Rough figures, taken from calculations and perturbed at random.

For a system consisting of a vacancy of Si next to a vacancy of Si in diamond cubic Si (Fd-3m), the approximate HSE06 hybrid DFT binding energy (positive if they attract) (Fermi level at mid-gap) is 2.77 eV.
When Y$_{2}$O$_{3}$(110) [Ia$\bar{3}$] with a CdZnTe$_{2}$(112) [P$\bar{4}$m2] [zincblende (110)] overlayer is treated with approximate r2SCAN+rVV10 with HSE06 band edges, the conduction offset (film less substrate) is about -1.74 eV.
With approximate HSE06 hybrid DFT, the partition energy (inside Al0.5Ga0.5As less inside GaAs) for Zn incorporated on Al or Ga sites at the Al$_{0.5}$Ga$_{0.5}$As/GaAs(001) heterojunction interface (1.56·10¹⁴ at./cm²) is 0.15 eV.
The approximate HSE06 hybrid DFT migration barrier (within the (0 0 1) plane) for germanium interstitial migration in bulk 2H-tungsten disulphide (#194, charge state 0) (remark: r2SCAN's barrier changed by -0.12 eV from the smaller supercell to the larger, so it may not be converged in the cell's size) is about 0.6 eV.
Result for N$_\text{O}$–H$_\text{i}$ in cubic scandia (#206), approximate HSE06 hybrid DFT level, binding energy (positive if they attract) (between neutral defects): 4.58 eV.
The approximate HSE06 hybrid DFT functional places the transition level below conduction band (0/-1) for In$_\text{Zn}$–Va$_\text{Zn}$ in ZnSe (zinc(II) selenide) at 1.78 eV.
